Estimates, from a fitted model

Columns: ML-estimated energy gap [eV]; ML-estimated static dielectric constant; ML-estimated shear modulus μ [GPa]; ML-estimated highest optical phonon frequency [cm⁻¹]; ML-estimated thermal conductivity λ [W/(m K)]
Sr10Ge16(Al2O17)3 5.2 10 50 941 2.02
SnAu2O3F2 1.8 11 30.9 733 3.84
Zn0.9Ga0.05P0.1Se0.95 2.2 10 27.5 332 3.10
La0.9Y0.1H3 (#225) 2.0 25 42.5 1552 3.44
Mg3Sc2Sn3As8 0.9 18 25.7 308 2.33
KSmS3 2.4 12 18.4 397 1.36
CdTe0.6Se0.4 1.4 10 15.2 180 2.63
Er2AgTe3Br 1.3 14 16.6 173 0.72